Surrogate-model predictions for possibly hypothetical materials (not simulated directly).

Compound	Space group	Case	Functional	Remark	Result
HfV4O6	No. 5	Si substituting for vanadium (Si_V), optimal growth conditions for forming the defect	ML-r2SCAN with HSE06 band edges	further charges may be stable	formation energy with Fermi level in mid gap 2.46 eV
Fm-3m CaS(100) on F-43m AgI(110)	-	-	ML-r2SCAN+rVV10 with HSE06 band edges	-	valence offset (film less substrate) -0.32 eV
Na2Ti3Sn3Bi2Se7	No. 1	(0 1 0)-oriented surface	ML-DFT-r2SCAN	-	surface energy 0.25 J/m2
HfTaCN	No. 160	-	ML-r2SCAN, quasi-harmonic to first order	-	mean linear thermal expansion at 300 K by r2SCAN 6.0 10⁻⁶/K
BaCaTl2As6O18	Cc	-	ML-DFT-r2SCAN	-	electron effective mass 1.33 m_e
Ga0.125In0.875As/In0.125Al0.5625Ga0.3125As0.3125Sb0.6875 heterostructure, pseudomorphic on InP(001)	-	-	ML-HSE06+SOC	this method failed a lab check	hole barrier from the first layer into the second -0.31 eV
amorphous InSbTe (atomic ratio In:Sb:Te = 24:13:63)	-	-	ML-r2SCAN+rVV10	a learned potential made the glass	Young's modulus 23.5 GPa
AlAs/Si0.875Sn0.125 on GaAs(110)	-	-	ML-HSE06+SOC	this method failed a lab check	electron barrier from the first layer into the second -0.31 eV
TiPd5Al4	No. 123	-	ML-DFT-r2SCAN	-	predicted band gap 0.00 eV
Ti3Pt5	No. 72	-	ML-DFT-r2SCAN	-	shear modulus 74 GPa
Tb/GaN(10-10) interface	-	-	ML-DFT-r2SCAN	-	interface energy -2.52 J/m²
Mg6Zn5Ga	Cmmm	-	ML-DFT-r2SCAN	-	formation energy -0.07 eV/atom